Estimated by a model fitted to DFT

LaYO3(100) on Mg2GeO4(110); estimated r²SCAN+rVV10; ideal work of separation (W_sep): 2.77 J/m^2
ThGe(100) on TmNiSb(110); estimated r²SCAN+rVV10 (remark: this method failed a lab check: work of separation); ideal work of separation (W_sep): 1.94 J/m^2
Hf(0001)/zircon-type HfSiO4(100) interface; estimated r²SCAN+rVV10 (remark: this method failed a lab check: a work of adhesion's change between two substrates); separation work: 1.72 J/m^2
I4/mmm Ba2SnO4(001) on Fm-3m LuN(100); estimated r²SCAN+rVV10; ideal work of separation (W_sep): 0.67 J/m^2